ML-r²SCAN predicts that W3Y deposited on a-ZrO2 (remark: a learned potential made the glass; this method failed a lab check) has an effective work function of 3.59 eV. ML-r²SCAN gives crystalline Ti3TaC4 deposited on a-HfSiO4 (remark: a learned potential made the glass; this method failed a lab check) an effective work function of 4.61 eV. ML-r²SCAN predicts that W3Cu deposited on a-HfO2 (remark: a learned potential made the glass; this method failed a lab check) has an effective work function of 3.93 eV. ML-r²SCAN gives crystalline Hf3TaN4 deposited on a-ZrO2 (remark: a learned potential made the glass; this method failed a lab check) an effective work function of 4.08 eV. ML-r²SCAN gives Ta3Ni deposited on a-SiO2 (remark: a learned potential made the glass; this method failed a lab check) an effective work function of 4.10 eV. ML-r²SCAN gives Hf3Ga deposited on a-ZrO2 (remark: a learned potential made the glass; this method failed a lab check) an effective work function of 3.72 eV. ML-r²SCAN gives Sc3Ti deposited on a-HfO2 (remark: a learned potential made the glass; this method failed a lab check) an effective work function of 3.37 eV. ML-r²SCAN gives MgPb deposited on a-Al2O3 (remark: a learned potential made the glass; this method failed a lab check) an effective work function of 3.48 eV. ML-r²SCAN gives crystalline W3Rh deposited on a-Al2O3, with 4.5 interfacial O atoms per nm² (remark: a learned potential made the glass; this method failed a lab check) an effective work function of 4.72 eV. ML-r²SCAN predicts that Os3Y deposited on a-Al2O3 (remark: a learned potential made the glass; this method failed a lab check) has an effective work function of 3.60 eV. ML-r²SCAN predicts that NiHf on amorphous SiO2 (remark: a learned potential made the glass; this method failed a lab check) has an effective work function of 3.79 eV. ML-r²SCAN predicts that Sb3Be deposited on a-ZrO2, with 4.5 interfacial O atoms per nm² (remark: a learned potential made the glass; this method failed a lab check) has an effective work function of 4.26 eV. ML-r²SCAN gives Sb3Pd deposited on a-HfO2, with 4.5 interfacial O atoms per nm² (remark: a learned potential made the glass; this method failed a lab check) an effective work function of 5.19 eV. ML-r²SCAN predicts that Sc3Ti deposited on a-SiO2 (remark: a learned potential made the glass; this method failed a lab check) has an effective work function of 3.34 eV. ML-r²SCAN gives ZnSi on amorphous HfSiO4 with 4.5 O/nm² between them (remark: a learned potential made the glass; this method failed a lab check) an effective work function of 4.35 eV. ML-r²SCAN predicts that Al3Pt deposited on a-HfO2 (remark: a learned potential made the glass; this method failed a lab check) has an effective work function of 3.46 eV.